Machine-learning estimates, not calculations

The Ba_Hf-Fe_i pair in m-HfO2 was studied in surrogate HSE06, where its energy gain upon Ba_Hf(-1) + Fe_i(+3) → Ba_Hf–Fe_i(+2) equals 1.85 eV.
Phosphorus substituting for oxygen paired with a fluorine atom at an interstitial site in Hf0.5Zr0.5O2 in hafnia's polar orthorhombic form, with Hf and Zr in alternate (001) planes was studied in estimated HSE06, where its complex binding energy, P_O(+1) + F_i(-1) → P_O–F_i(0) equals 1.34 eV.
One Na atom in an interstitial position as a nearest neighbour of the Mn interstitial in fluorite CaF2 was studied in ML-estimated HSE06, where its charge-conserving binding energy for Mn_i(+1) + Na_i(+1) → Mn_i–Na_i(+2) equals -0.25 eV.
A single F interstitial immediately neighbouring an interstitial N atom in alpha-quartz SiO2 in P3221 was studied in ML-predicted HSE06, where its binding energy (positive if they attract) (F_i(-1) + N_i(+1) → F_i–N_i(0)) equals 2.6 eV.
B on Si's site next to interstitial F in 3C-SiC in F-43m was studied in ML-predicted HSE06, where its energy gain upon B_Si(-1) + F_i(-1) → B_Si–F_i(-2) equals -0.52 eV.
The Zr-on-Al substitution as a nearest neighbour of the In-on-Al substitution in wurtzite AlN in P63mc was studied in ML-predicted HSE06, where its energy gain upon In_Al(0) + Zr_Al(+1) → In_Al–Zr_Al(+1) equals -0.03 eV.
The Si-on-Al substitution adjacent to a single S atom replacing O in α-Al2O3 was studied in ML-estimated HSE06, where its pair binding energy at total charge -2 equals 1.01 eV.
Within ML-predicted HSE06, a nearest-neighbor pair of Ni in place of one In atom and La replacing an In atom in bixbyite In2O3 is found to have a neutral binding energy of 0.28 eV.
Within ML-estimated HSE06, Be on Zr's site next to Ca on Zr's site in monoclinic ZrO2 in P21/c is found to have a binding energy for Be_Zr(0) + Ca_Zr(-2) → Be_Zr–Ca_Zr(-2) of 1.27 eV.
A complex of Cd substituting for Si and the Si vacancy in beta-Si3N4 was studied in estimated HSE06, where its binding energy with the Fermi level at the conduction band's bottom equals -2.32 eV.
Within surrogate HSE06, As occupying one O site adjacent to Sn occupying one La site in hexagonal La2O3 is found to have a binding energy associated with As_O(-1) + Sn_La(-3) → As_O–Sn_La(-4) of 0.55 eV.
A nearest-neighbor pair of a Hf_Zn substitution and iron substituting for zinc in wurtzite ZnO was studied in ML-HSE06, where its binding energy of the +3 complex equals -0.76 eV.
Cl on O's site next to S on O's site in α-quartz GeO2 in P3121 was studied in surrogate HSE06, where its energy lowering upon pairing, Cl_O(+1) + S_O(0) → Cl_O–S_O(+1) equals 0.19 eV.
Within ML-HSE06, the Be_Ge-V_Ge pair in germanium is found to have a binding energy of the pair in charge state 0 of 0.85 eV.
Within estimated HSE06, Lu substituting for Ga next to substitutional Zn on the Ga sublattice in wurtzite GaN in P63mc is found to have an association energy for Lu_Ga(0) + Zn_Ga(0) → Lu_Ga–Zn_Ga(0) of 0.11 eV.
Within surrogate HSE06, the Mo-on-Hf substitution adjacent to one Y atom in place of a host Si atom in zircon-type HfSiO4 is found to have a binding energy (positive if they attract) (Mo_Hf(-3) + Y_Si(-1) → Mo_Hf–Y_Si(-4)) of -0.68 eV.
Palladium in place of one silicon atom paired with a chromium interstitial in silicon was studied in ML-predicted HSE06, where its binding energy (positive if they attract) (between neutral defects) equals 1.64 eV.
Within ML-estimated HSE06, a nearest-neighbor pair of I replacing a N atom and Be on the B site in h-BN in P63/mmc is found to have a complex binding energy, Be_B(-1) + I_N(+2) → Be_B–I_N(+1) of 3.21 eV.
A Cr interstitial paired with a H_i interstitial in rhombohedral LaAlO3 was studied in surrogate HSE06, where its binding energy for Cr_i(0) + H_i(+1) → Cr_i–H_i(+1) equals 0.62 eV.
Within ML-predicted HSE06, a single Se atom replacing Ge with K occupying one Ge site as its nearest neighbour in zinc-blende SiGe (an ordered alloy) is found to have an association energy for K_Ge(-2) + Se_Ge(+1) → K_Ge–Se_Ge(-1) of 1.77 eV.
A nearest-neighbor pair of a Cu interstitial and Se at a P site in 3C-GaP was studied in ML-predicted HSE06, where its neutral binding energy equals 1.1 eV.
A nearest-neighbor pair of a N atom at an interstitial site and B substituting for C in diamond was studied in ML-predicted HSE06, where its energy lowering upon pairing, B_C(-1) + N_i(+1) → B_C–N_i(0) equals 2.01 eV.
A nearest-neighbor pair of Si replacing a Sn atom and substitutional N on the O sublattice in rutile SnO2 was studied in ML-estimated HSE06, where its binding energy (positive if they attract) (N_O(+4) + Si_Sn(0) → N_O–Si_Sn(+4)) equals 1.57 eV.
A complex of beryllium substituting for gallium and niobium substituting for gallium in β-Ga2O3 was studied in ML-predicted HSE06, where its E_B (neutral) equals 3.01 eV.